# Surrogate-model predictions for real and hypothetical materials

formula, symmetry, method, result
CuPt8Fe2, C2/m, ML-r2SCAN, plasma frequency ω_p 3.49 eV
Al12Pd6La, R-3m, ML-r2SCAN, plasma frequency ω_p 2.89 eV
La2Ir4MgSn3, P-4m2, ML-r2SCAN, plasma frequency ω_p 3.35 eV
HoAl3, R-3m, ML-r2SCAN, plasma frequency ω_p 3.94 eV
ScZrNi2Bi2, R3m, ML-r2SCAN, plasma frequency ω_p 2.68 eV
WNbGeSi3, P4mm, ML-r2SCAN, plasma frequency ω_p 3.27 eV
In6As9Se17S, R3, ML-r2SCAN, plasma frequency ω_p 1.02 eV
MgAgSe2, Amm2, ML-r2SCAN+rVV10, plasma frequency ω_p 3.71 eV
Fe2Co3Pt, P-1, ML-r2SCAN, plasma frequency ω_p 5.57 eV
Ni2Zr2Hf, P4/mbm, ML-r2SCAN, plasma frequency ω_p 2.94 eV
LaNbCo2Re2Si2, Amm2, ML-r2SCAN, plasma frequency ω_p 1.97 eV
In6Ba5, P-6m2, ML-r2SCAN, plasma frequency ω_p 1.89 eV
YPt8Sb2, C2/m, ML-r2SCAN, plasma frequency ω_p 3.35 eV
Mg4Ge5Bi2, P-1, ML-r2SCAN, plasma frequency ω_p 3.89 eV
ZnRu2BaLa, Imm2, ML-r2SCAN, plasma frequency ω_p 3.26 eV
Nb2PtS5, C2/m, ML-r2SCAN, intraband plasma energy at the r2SCAN level 1.08 eV
PdSr2SbN, P21/m, ML-r2SCAN+rVV10, plasma frequency ω_p 2.94 eV
ZnRh2Ba, I4mm, ML-r2SCAN, plasma frequency ω_p 2.56 eV
Ga6PdBa, P4/mmm, ML-r2SCAN, plasma frequency ω_p 5.14 eV
IrInTe6, R-3, ML-r2SCAN, plasma frequency ω_p 2.74 eV
Hf5CN4, I4/mmm, ML-r2SCAN, plasma frequency ω_p 7.44 eV
Co3Mg3Sc2, P-3m1, ML-r2SCAN, plasma frequency ω_p 2.73 eV
Ag8In3Mg7Ca5, R3m, ML-r2SCAN, plasma frequency ω_p 3.90 eV
Ag4Co10Cr6Zn5, C2/m, ML-r2SCAN, plasma frequency ω_p 2.55 eV
BaCaSn4, F-43m, ML-r2SCAN, plasma frequency ω_p 1.86 eV
HfTi2Pd, P4/mmm, ML-r2SCAN, plasma frequency ω_p 3.57 eV
NbSiO, Cmcm, ML-r2SCAN, plasma frequency ω_p 3.84 eV
YbMn2Sb2, P-3m1, ML-r2SCAN+rVV10, plasma frequency ω_p 0.43 eV
In3NiY4, P4/mmm, ML-r2SCAN, plasma frequency ω_p 3.61 eV
Sc7Sb, Fm-3m, ML-r2SCAN, plasma frequency ω_p 2.23 eV
Ag3Ca2Ba, P4/mmm, ML-r2SCAN, plasma frequency ω_p 4.72 eV
Ga17Cr4Ge4, I4/m, ML-r2SCAN, plasma frequency ω_p 2.66 eV